Surrogate-model predictions

At the ML-predicted r2SCAN+rVV10 level, a ZnO₂H₂(001)/TiCoSb(110) junction shows a work of separation of 1.47 J/m².
According to ML-predicted r2SCAN+rVV10, Al₃Sc(111) on N-terminated Ta₂N(−12−11) (remark: this method has passed no lab check, and failed one on pairs that react) has a work of separation of 2.96 J/m².
At the ML-predicted r2SCAN+rVV10 level, a MnGa(001)/YAlO₃(001) junction (remark: this method failed a lab check: work of separation) shows a work of separation of 1.58 J/m².
According to ML-predicted r2SCAN+rVV10, a ZrS(001)/ScPt₃(100) junction has a work of separation of 1.96 J/m².
According to ML-predicted r2SCAN+rVV10, a cubic C(111)/AlSb(110) junction has a work of separation of 3.01 J/m².
At the ML-predicted r2SCAN+rVV10 level, a LaCu₂(0001)/Tm(10-11) junction shows a work of separation of 2.97 J/m².
According to ML-predicted r2SCAN+rVV10, P63/mmc Tc(10-10) on I41/amd ZrSiO4(110) (remark: this method failed a lab check: work of separation) has a work of separation of 1.14 J/m².
According to ML-predicted r2SCAN+rVV10, Cd(0001) on tetragonal zirconia-structured ZrO₂(001) (remark: this method failed a lab check: a work of adhesion's change between two substrates) has a work of separation of 0.55 J/m².
According to ML-predicted r2SCAN+rVV10, a PrPt₂(111)/GaAs(110) junction (remark: this method failed a lab check: work of separation) has a work of separation of 2.01 J/m².
According to ML-predicted r2SCAN+rVV10, P63/mmc AuSn(10-11) on Fm-3m HoTe(100) has a work of separation of 1.46 J/m².
According to ML-predicted r2SCAN+rVV10, a Ba₃As₁₄(011)/HfSiO₄(101) junction has a work of separation of 0.55 J/m².
According to ML-predicted r2SCAN+rVV10, R-3m MoB2(01-12) on Pmmn Ag3Sn(001) has a work of separation of 2.33 J/m².
According to ML-predicted r2SCAN+rVV10, Ga(010) on MoSi-terminated Mo₃Si(001) (remark: this method has passed no lab check, and failed one on pairs that react) has a work of separation of 2.68 J/m².
At the ML-predicted r2SCAN+rVV10 level, an AlNbO₄(001)/BaSnF₆(11-20) junction shows a work of separation of 0.67 J/m².
According to ML-predicted r2SCAN+rVV10, a Pd₃Sn(111)/MgTi₂O₅(001) junction (remark: this method failed a lab check: work of separation) has a work of separation of 0.86 J/m².
According to ML-predicted r2SCAN+rVV10, In(101) on CaZrO₃(001) (remark: this method failed a lab check: a work of adhesion's change between two substrates) has a work of separation of 0.67 J/m².
According to ML-predicted r2SCAN+rVV10, a CoAl(100)/CuAl₂(110) junction has a work of separation of 5.56 J/m².
At the ML-predicted r2SCAN+rVV10 level, a ScB₁₂(111)/LaMg₂(111) junction shows a work of separation of 4.59 J/m².
At the ML-predicted r2SCAN+rVV10 level, an IrSi(101)/WC(11-20) junction shows a work of separation of 3.92 J/m².
At the ML-predicted r2SCAN+rVV10 level, a Pt₃Si(11-1)/AgScO₂(0001) junction (remark: this method failed a lab check: work of separation) shows a work of separation of 1.98 J/m².
According to ML-predicted r2SCAN+rVV10, a SnO(001)/PbTi₃O₇(001) junction has a work of separation of 0.29 J/m².
According to ML-predicted r2SCAN+rVV10, a SrTe(100)/GaF₃(10-14) junction has a work of separation of 0.81 J/m².
According to ML-predicted r2SCAN+rVV10, R-3m RbTbS2(10-11) on P63/mmc MoTe2(0001) has a work of separation of 0.22 J/m².
According to ML-predicted r2SCAN+rVV10, a Ta(110)/TlSbTe₂(0001) junction (remark: this method failed a lab check: work of separation) has a work of separation of 1.7 J/m².
According to ML-predicted r2SCAN+rVV10, a NbRh₃(110)/AgTcO₄(001) junction (remark: this method failed a lab check: work of separation) has a work of separation of 2.56 J/m².
At the ML-predicted r2SCAN+rVV10 level, a NaF(100)/YCuS₂(100) junction shows a work of separation of 0.46 J/m².
According to ML-predicted r2SCAN+rVV10, an AgScSe₂(10-14)/K₂Se₃(010) junction has a work of separation of 0.77 J/m².
At the ML-predicted r2SCAN+rVV10 level, Pnma Ca2Sn(100) on P63mc AlN(10-10) shows a work of separation of 1.65 J/m².
At the ML-predicted r2SCAN+rVV10 level, a PdGe(101)/Nb₂B₃(111) junction shows a work of separation of 2.87 J/m².
At the ML-predicted r2SCAN+rVV10 level, Pm-3m Ni3Si(110) on P2/c InNbO4(010) (remark: this method failed a lab check: work of separation) shows a work of separation of 2.02 J/m².
According to ML-predicted r2SCAN+rVV10, a CaAg(001)/CsCl(110) junction (remark: this method failed a lab check: work of separation) has a work of separation of 0.61 J/m².
According to ML-predicted r2SCAN+rVV10, Fe(110) on CaWO₄(112) (remark: this method failed a lab check: a work of adhesion's change between two substrates) has a work of separation of 1.09 J/m².